Estimates for ideal, clean interfaces

Formula & Theory & Remark & Work of separation [J/m2] \\
\hline
Rh(001)–Mo-terminated A15-type Mo₃Si(001) interface & ML-predicted r2SCAN+rVV10 & this method has passed no lab check, and failed one on pairs that react & 5.42 \\
ZrB₂(10-11) [P6/mmm] deposited on WSi₂(110) [I4/mmm] & ML-predicted r2SCAN+rVV10 & - & 3.8 \\
P-31c Ti6O(10-10) on Im-3m Li(100) & ML-predicted r2SCAN+rVV10 & - & 1.93 \\
Pm-3m TaIr3(110) on Fd-3m La2Hf2O7(110) & ML-predicted r2SCAN+rVV10 & this method failed a lab check: work of separation & 1.86 \\
Au(110) [Fm-3m] deposited on Ti₂InN(0001) [P6₃/mmc] & ML-predicted r2SCAN+rVV10 & - & 4.03 \\
Co(10-10) [P6₃/mmc] deposited on BaSe(100) [Fm-3m] & ML-predicted r2SCAN+rVV10 & this method failed a lab check: work of separation & 0.95 \\
Rh(001) on Ti2N(101) (anti-rutile structure) & ML-predicted r2SCAN+rVV10 & this method has passed no lab check, and failed one on pairs that react & 4.56 \\
ZrGe₂(021) [Cmcm] deposited on TiGe₂(111) [Fddd] & ML-predicted r2SCAN+rVV10 & - & 1.59 \\
Pd₃Sn(110) [Pm-3m] deposited on Cu(111) [Fm-3m] & ML-predicted r2SCAN+rVV10 & - & 3.1 \\
TaNi₃(100) [Pmmn] deposited on Nb₂Se(100) [C2/m] & ML-predicted r2SCAN+rVV10 & - & 2.94 \\
Pb(001)–rock salt-type TiN(110) interface & ML-predicted r2SCAN+rVV10 & this method has passed no lab check, and failed one on pairs that react & 1.32 \\
BaNb₇O₉(001) [P4/mmm] deposited on Cu₃TaTe₄(100) [P-43m] & ML-predicted r2SCAN+rVV10 & this method failed a lab check: work of separation & 1.02 \\
As(0001) [R-3m] deposited on Ge₂Sb₂Te₅(0001) [P-3m1] & ML-predicted r2SCAN+rVV10 & this method failed a lab check: work of separation & 0.28 \\
NiAl(110) on AlF3(11−20) (rhombohedral trifluoride structure) & ML-predicted r2SCAN+rVV10 & this method failed a lab check: a work of adhesion's change between two substrates & 0.52 \\
Ni(111) on TaSi2(0001) (C40 structure) & ML-predicted r2SCAN+rVV10 & this method has passed no lab check, and failed one on pairs that react & 4.71 \\
P21/m TaSe3(10-1) on Im-3m Cr(110) & ML-predicted r2SCAN+rVV10 & - & 1.87 \\
KPrO₂(0001) [R-3m] deposited on CaO₂H₂(0001) [P-3m1] & ML-predicted r2SCAN+rVV10 & - & 0.53 \\
ZrTe₂(0001) [P-3m1] deposited on Nb₅Te₄(100) [I4/m] & ML-predicted r2SCAN+rVV10 & - & 0.19 \\
Fm-3m Ca(111) on P63/mmc Be(0001) & ML-predicted r2SCAN+rVV10 & - & 2.12 \\
LaNi₂(110) [Fd-3m] deposited on K₃AuO(110) [Pm-3m] & ML-predicted r2SCAN+rVV10 & this method failed a lab check: work of separation & 1.63 \\
CdS(11-20) [P6₃mc] deposited on RbLuO₂(10-14) [R-3m] & ML-predicted r2SCAN+rVV10 & - & 0.68 \\
Ia-3 In2O3(100) on R-3m MgCN2(01-12) & ML-predicted r2SCAN+rVV10 & - & 0.92 \\
Im-3m Ta(110) on Pmn21 Cu2ZnSiS4(110) & ML-predicted r2SCAN+rVV10 & this method failed a lab check: work of separation & 2.13 \\
Os(0001)–anti-CdI2-type Nb₂C(01−11) interface & ML-predicted r2SCAN+rVV10 & this method has passed no lab check, and failed one on pairs that react & 4.8 \\
Pd₃Sn(100) [Pm-3m] deposited on CuAl₂(101) [I4/mcm] & ML-predicted r2SCAN+rVV10 & - & 3.94 \\
SrRuO₃(010) [Pnma] deposited on TbMg(110) [Pm-3m] & ML-predicted r2SCAN+rVV10 & - & 4.71 \\
Nb₅Se₄(110) [I4/m] deposited on Ga₂O₃(100) [C2/m] & ML-predicted r2SCAN+rVV10 & this method failed a lab check: work of separation & 0.51 \\
TiSe₂(0001) [P-3m1] deposited on RbTmO₂(0001) [R-3m] & ML-predicted r2SCAN+rVV10 & this method failed a lab check: work of separation & 0.43 \\
MoB(001) [I4₁/amd] deposited on TiSe(10-10) [P6₃/mmc] & ML-predicted r2SCAN+rVV10 & - & 2.28 \\
ScB₂(0001) [P6/mmm] deposited on MnAs(10-10) [P6₃/mmc] & ML-predicted r2SCAN+rVV10 & - & 2.86 \\
FeAl₆(001) [Cmcm] deposited on Ba₂TiO₄(001) [P2₁/c] & ML-predicted r2SCAN+rVV10 & this method failed a lab check: work of separation & 1.47 \\
NbAu₂(10-11) [P6/mmm] deposited on CdP₂(100) [Pna2₁] & ML-predicted r2SCAN+rVV10 & this method failed a lab check: work of separation & 1.58 \\